Surrogate-model predictions

crystal & functional & remark & interfacial work of separation [J/m^2] \\
\hline
rhombohedral Ga$_{2}$O$_{3}$(01-12) with a bcc Nb(110) overlayer & estimated r²SCAN+rVV10 & this method failed a lab check: work of separation & 3 \\
Pm-3n Mo3Ge(111) on P63/mmc Zn(0001) & estimated r²SCAN+rVV10 & - & 3.3 \\
trigonal SiO$_{2}$(10-10) with a rhombohedral Bi$_{4}$Se$_{3}$(0001) overlayer & estimated r²SCAN+rVV10 & this method failed a lab check: work of separation & 1.1 \\
M'-GdTaO$_{4}$(001) with an orthorhombic NiSi(001) overlayer & estimated r²SCAN+rVV10 & this method failed a lab check: work of separation & 1.5 \\
cubic YPt$_{3}$(100) with a bcc Ra(100) overlayer & estimated r²SCAN+rVV10 & - & 2.8 \\
tetragonal Ca$_{4}$As$_{2}$O(001) with a 4H SiC(10-10) overlayer & estimated r²SCAN+rVV10 & - & 1.3 \\
cubic CaS(100) with an anti-Ruddlesden-Popper Ca$_{4}$P$_{2}$O(001) overlayer & estimated r²SCAN+rVV10 & - & 0.5 \\
hexagonal LaZn$_{5}$(10-10) with a tetragonal CuAu(001) overlayer & estimated r²SCAN+rVV10 & - & 3.2 \\
tetragonal PdHg(101) with a marcasite-type CuSe$_{2}$(010) overlayer & estimated r²SCAN+rVV10 & - & 1.2 \\
R-3m CdCN2(01-12) on F-43m AlP(110) & estimated r²SCAN+rVV10 & - & 0.7 \\
spinel ZnRh$_{2}$O$_{4}$(110) with an α-Pt$_{2}$Si(101) overlayer & estimated r²SCAN+rVV10 & this method failed a lab check: work of separation & 2.1 \\
rhombohedral KLaTe$_{2}$(0001) with a fcc Cu(111) overlayer & estimated r²SCAN+rVV10 & this method failed a lab check: work of separation & 0.3 \\